Rough figures, taken from calculations and perturbed at random

Within approximate HSE06, Cl substituting for O adjacent to one Hf atom in place of a host Al atom in α-Al2O3 (remark: Cl_O–Hf_Al(0) has rearranged away from the named sites; the host may rearrange around Cl_O–Hf_Al(0); the host may rearrange around Cl_O–Hf_Al(-2)) is found to have a thermodynamic 0/-2 level above the valence band of 7.63 eV.

Within approximate HSE06, Ti on Hf's site next to interstitial H in HfSiO4 in I41/amd is found to have a ε(+1/0) referenced to the valence band edge of 3.5 eV.

Si on the Hf sublattice and the Al-on-Zr substitution side by side in HfZrO4 in Pc (an ordered alloy) was studied in approximate HSE06 (remark: the host may rearrange around Al_Zr–Si_Hf(+2); the host may rearrange around Al_Zr(+1)), where its binding energy (positive if they attract) (Fermi level at the host's own trapped hole's level) equals 0.57 eV.

Al on Si's site next to interstitial O in 4H-SiC was studied in approximate HSE06, where its stabilization energy of the pair in Al_Si(0) + O_i(+1) → Al_Si–O_i(+1) equals 1.16 eV.

Within approximate HSE06, Fe on Ga's site next to S on N's site in wurtzite GaN is found to have a ε(+1/0) above the valence band maximum of 1.95 eV.

Within approximate HSE06, F on O's site next to Ga on Zr's site in m-ZrO2 (remark: the host may rearrange around F_O–Ga_Zr(+2)) is found to have a transition level above valence band (+2/+1) of 0.39 eV.

Substitutional Be on the Ga sublattice paired with Ge in place of one Ga atom in β-Ga2O3 was studied in approximate HSE06, where its energy lowering upon pairing, Be_Ga(0) + Ge_Ga(+1) → Be_Ga–Ge_Ga(+1) equals 0.3 eV.

Within approximate HSE06, N substituting for O directly beside a single As atom replacing Ge in rutile GeO2 in P42/mnm (remark: As_Ge–N_O(+4) has rearranged away from the named sites; As_Ge–N_O(+4) may not be converged) is found to have a fixed-charge binding energy for As_Ge(+1) + N_O(+3) → As_Ge–N_O(+4) of -0.35 eV.